Surrogate-model predictions for real and hypothetical materials (not calculations)

intermetallic Sc6FeIn5 (space group Cmmm, no. 65); ML-r²SCAN; plasma frequency 2.65 eV